Approximate values: calculated results with some random noise added.

Turning to a pair made of a boron-on-beryllium substitution and a boron-on-beryllium substitution (B(Be)–B(Be)) in wurtzite beryllium monoxide (P6_3mc), the approximate r2SCAN meta-GGA metastable (0/+) donor level above the valence band amounts to 5.32 eV.
Based on approximate HSE06 hybrid DFT, the metastable (0/+) donor level above the valence band for a pair made of hydrogen in an interstitial position and hydrogen in an interstitial position (H(i)–H(i)) in baddeleyite-type hafnium(IV) oxide is estimated at 1.6 eV.
Here the metastable (2−/−) double acceptor level above the valence band for a pair made of an yttrium-on-aluminum substitution and a germanium-on-aluminum substitution (Y(Al)–Ge(Al)) in corundum (aluminum(III) oxide) is given by approximate r2SCAN meta-GGA as 6.43 eV.
Entry for a pair made of a vacant aluminum site and a magnesium-on-aluminum substitution (Va(Al)–Mg(Al)) in aluminium nitride (remark: Mg_Al–v_Al can rearrange into a lower defect): approximate r2SCAN meta-GGA metastable (0/+) donor level above the valence band = about -0.42 eV.
The approximate r2SCAN meta-GGA metastable (4−/3−) transition level above the valence band for a pair made of the oxygen self-interstitial and a tungsten-on-hafnium substitution (O(i)–W(Hf)) in ordered Hf0.5Zr0.5O2 (Pc, an ordered alloy) is about 3.74 eV.
